Estimates, from a fitted model

Just to confirm, the room-temperature ML-estimated C_11 of AlAsF6 is 42.4 GPa.